Estimates, from a fitted model

Columns: ML-estimated mean atomic volume [Å³]; ML-estimated heat conductivity [W/m·K]; ML-estimated bulk modulus [GPa]; ML-estimated formation enthalpy [eV/atom]; ML-estimated Debye temperature [K]
gadolinium strontium niobium selenide GdSr2NbSe6 (space group P2_1/c, No. 14) 26.2 0.77 57 -1.71 223
NaGeBr3 30.7 0.54 13.3 -1.10 142
P4Ba9 40.1 2.41 23.7 -0.92 147
Fe2Na6SN4O16 (space group Fd-3, No. 203) 12.41 1.52 39.5 -1.24 347
silver phosphide Ag3P (space group Pmm2, No. 25) 17.24 31.8 82 0.03 199
CrH2Pb3OF9 (space group P-1) 13.61 0.65 40.6 -2.26 224
strontium titanium oxide Sr3Ti3O4 (space group C2/c, No. 15) 16.21 2.41 91 -2.42 376
Tb2SeCl4 24.4 0.86 45.6 -2.47 226
Cs5AsSb4S12 32.0 0.59 15.4 -0.77 146
ErP3H6O6 12.04 2.06 26.1 -1.65 316
SrAsH3S5 19.58 1.06 23.7 -0.65 247
iridium hydride Ir7H5 9.56 31.5 274 0.13 315
barium cadmium silicide BaCdSi 29.3 1.77 40.4 -0.39 237
TbCsBHS4 23.3 0.89 28.0 -1.31 210
HgSn2CuSeCl5 26.0 0.58 24.4 -0.82 158
Si11H8 16.87 11.2 23.7 0.05 397